Wherever a method is named below, the value is a machine-learned estimate of what it would give, not a calculation or measurement. Some random noise has been added.

Note on a single Mn interstitial at the interface of Ca (fcc) on Si(001) (remark: an idealized interface): interfacial dopant segregation energy with surrogate r2SCAN is -1.68 eV.
Surrogate r2SCAN puts the bulk-to-interface transfer energy (dopant energy at the best interface site minus that in the semiconductor) for the amorphous Al2Mg2O5/Si(001) heterointerface hosting the Pd interstitial (remark: an idealized interface; a learned potential made the glass) at -0.4 eV.
System: an extra Sc atom between lattice sites paired with an interstitial Ta atom at nearest-neighbour distance in SiGe (F-43m); functional: surrogate HSE06; association energy (energy released on pairing, with all species neutral): about 1.5 eV.
At the surrogate r2SCAN level, the interface segregation energy for one Sc atom in an interstitial position at the interface of Si(001) with an overlayer of Ni3Ge (Cu3Au type) (remark: an idealized interface) is -1.2 eV.
Surrogate r2SCAN | TiPt3 on Si(110) with one Ag atom in an interstitial position at the interface (remark: an idealized interface) | energy of segregation (dopant at the optimal interface site minus dopant in the semiconductor) | about -2.6 eV
